Estimates for ideal, clean interfaces

thorium monophosphide (100) grown on NdCd(100) by estimated r2SCAN+rVV10 -> work of separation 1.7 J/m²
Fm-3m HfN(100) on P63/mmc Mo2GaC(10-10) by estimated r2SCAN+rVV10 -> work of separation 3.1 J/m²
MgAu(100) grown on Ta2Te3(20-1) by estimated r2SCAN+rVV10 -> work of separation 1.1 J/m²
tin(100)/Sn-terminated orthorhombic perovskite-type strontium stannate (010) by estimated r2SCAN+rVV10 (remark: this method failed a lab check: a work of adhesion's change between two substrates) -> work of separation 1.1 J/m²
LaZn5(0001) grown on rubidium selenide (111) by estimated r2SCAN+rVV10 (remark: this method failed a lab check: work of separation) -> work of separation 0.7 J/m²
barium orthoplumbate (001) grown on barium zinc fluoride (010) by estimated r2SCAN+rVV10 -> work of separation 0.8 J/m²
ScRh3(110) grown on HfRu(111) by estimated r2SCAN+rVV10 -> work of separation 5 J/m²
Ti5Se4(110) grown on tantalum borate (110) by estimated r2SCAN+rVV10 (remark: this method failed a lab check: work of separation) -> work of separation 0.8 J/m²